Machine-learning estimates for materials that may not exist (not calculations)

Compound & Symmetry & Case & Functional & Migration barrier [eV] \\
\hline
indium iridium oxide (In$_6$IrO$_{12}$) & R$\bar{3}$ & O vacancy ($\mathrm{V_{O}}$) diffusion, ion charge: -2, path: the easiest & ML-r2SCAN on a learned potential's paths & 1.00 \\
Ge2 Pt1 S1 Sb8 Se15 & Pm & Ge vacancy ($\mathrm{V_{Ge}}$) diffusion, ion charge: 2, path: the easiest & ML-r2SCAN+rVV10 on a learned potential's paths & 1.49 \\
Ti3Cu & Fm-3m & Ti migration by the vacancy mechanism, path: the easiest & ML-r2SCAN on a learned potential's paths & 0.31 \\
Ce1 Ge1 O3 & R$\bar{3}$ & O vacancy ($\mathrm{V_{O}}$) diffusion, ion charge: -2, path: the easiest & ML-HSE06 on a learned potential's paths & 0.56 \\
tin bismuth antimonide (Sn$_3$Bi$_2$Sb$_6$) & R$\bar{3}$m & migration of the Bi interstitial, path: the easiest & ML-r2SCAN+rVV10 on a learned potential's paths & 0.57 \\
intermetallic Y$_{11}$Fe$_4$ & Fm$\bar{3}$m & Y vacancy ($\mathrm{V_{Y}}$) diffusion, path: the easiest & ML-r2SCAN on a learned potential's paths & 0.60 \\
intermetallic Co$_3$SnAl$_2$ & P4/mmm & migration of the Co interstitial, path: the easiest & ML-r2SCAN on a learned potential's paths & 0.37 \\
Ta4ZnC3 & P63/mmc & Zn migration by the vacancy mechanism, path: the easiest & ML-r2SCAN on a learned potential's paths & 0.73 \\